Surrogate-model predictions

wurtzite GaN, Cu_Ga-O_N complex / ML-HSE06 (remark: shallow levels aren't counted) / transition level below conduction band (+1/0) 3.13 eV
MgO, titanium substituting for magnesium complexed with vanadium in an interstitial position / ML-estimated hybrid DFT (HSE06) / binding energy of the complex (isolated defects minus complex) for (Ti_{Mg}-vanadium_{i})^0 formed from Ti_{Mg}^0 + vanadium_{i}^0 0.92 eV
α-quartz SiO2 (P3221), B_Si substitution paired with a zinc atom occupying a silicon site / estimated HSE06 / binding energy (positive if they attract) (B_Si(0) + Zn_Si(+1) → B_Si–Zn_Si(+1)) 1.23 eV
m-HfO2, Br on O's site next to Si on Hf's site / ML-predicted HSE06 / binding energy (positive if they attract) (between neutral defects) 2.01 eV
4H-SiC (P63mc), complex of aluminum substituting for silicon and a tin atom occupying a silicon site / ML-estimated HSE06 / pair binding energy at total charge -1 -0.04 eV
wurtzite AlN, Sn at a site normally held by Al adjacent to one Ti atom in place of a host Al atom / ML-HSE06 (remark: shallow levels aren't counted) / CBM-referenced depth of ε(0/-1) 1.3 eV
wurtzite ZnO, Re in place of one Zn atom beside Cu substituting for Zn / ML-predicted HSE06 / binding energy (positive if they attract) (Fermi level at the conduction band's bottom) 0.63 eV
zinc-blende CdTe, -1 state of B atom at an interstitial site / ML-predicted HSE06 / kinetic barrier to long-range diffusion 0.89 eV